Estimates, from a fitted model

For each compound: ML-estimated lattice constant c [Å]; ML-estimated indentation hardness [GPa]; ML-estimated thermal conductivity [W/(m K)]; ML-estimated bulk modulus K [GPa]; ML-estimated enthalpy of formation from the elements [eV/atom]
dysprosium potassium selenide (DyKSe2) (space group R-3m, #166), 23.43 1.6 2.78 39.9 -1.99
intermetallic Ho2SnPd2 (space group P4/mbm, #127), 3.395 4.4 17.8 94 -0.97
intermetallic TiAu3 (space group I4/mmm, #139), 6.76 2.6 23.5 164 -0.33
cerium lead carbide (Ce5Pb3C4) (space group P4/mbm, #127), 8.78 3.3 3.10 71 -0.49
CdNd2S2O2 (space group P42/nmc, #137), 13.43 3.9 2.94 88 -2.63
PdMn6Sn6 (space group P6/mmm), 6.88 3.9 7.2 69 -0.16
Ba17O57Pd4Yb16Zn8 (space group I4/m), 6.21 8.0 1.97 122 -2.93
europium silicide (Eu3Si2) (space group P4/mbm, #127), 7.27 2.9 1.58 40.0 -0.68
intermetallic LiCoIr (space group P63/mmc, #194), 5.89 4.4 26.1 156 -0.10
YbCs3P2O8 (space group P-3, #147), 8.58 4.8 2.10 48.4 -2.88
intermetallic Hf1.43Fe0.57 (space group P4/mmm, #123), 5.23 5.9 4.63 120 -0.16
SnMgH12Cl6O6 (space group R-3, #148), 11.14 0.8 1.33 15.8 -1.22
AgCd2InS4 (space group I-42m), 10.85 1.5 2.15 55 -0.64
Co3PdTe2 (space group P63/mmc), 7.85 3.1 8.7 73 -0.16
potassium lithium gallium antimonide (K3Li6GaSb4) (space group P63/mmc, #194), 13.12 2.3 1.68 23.8 -0.63
intermetallic LuAl2Ni5 (space group I4/mmm, #139), 13.81 6.0 28.6 147 -0.57
ZnP2Rh2 (space group I4/mmm, #139), 8.61 7.8 14.1 154 -0.61
holmium nickel aluminum silicide (HoNiAl4Si2) (space group R-3m, #166), 32.26 6.0 26.6 97 -0.53
rubidium silver sulfide (RbAgS) (space group P4/nmm, #129), 7.35 0.60 0.83 29.2 -0.78
KIF4 (space group I4/mcm, #140), 11.07 0.77 0.81 18.5 -1.99
Sc2Ca2GeO7 (space group P-421m, #113), 5.56 9 2.89 136 -3.32
FeY0.32Gd0.68Mn2O5 (space group P4/nmm, #129), 11.30 7.1 3.17 138 -2.44
Ca2YClO4 (space group P4/mmm, #123), 8.80 4.4 3.80 86 -3.06
strontium lithium manganese nitride (Sr3LiMn2N9) (space group P63/mmc, #194), 10.37 5.0 2.57 70 -0.49
strontium lutetium molybdenum oxide (Sr3LuMo2O9) (space group P63/mmc, #194), 12.06 8 2.22 135 -2.92
SrAu2Se2 (space group I41/amd, #141), 12.42 1.0 1.00 39.6 -0.86
Y2TeO2 (space group I4/mmm, #139), 12.41 5.2 4.89 87 -3.27
Mg3SeP2Pb3O14 (space group P321, #150), 5.90 4.0 1.24 68 -2.16
O2PtRb2 (space group P-3m1, #164), 8.71 3.0 2.20 61 -1.22
LaCPt2 (space group P6222, #180), 7.52 4.7 5.6 152 -0.68
dysprosium gold magnesium arsenide (DyAuMgAs2) (space group P-3m1, #164), 6.77 3.4 1.52 71 -0.90
Se2O5F2 (space group P-421c, #114), 7.01 1.7 1.99 14.2 -0.91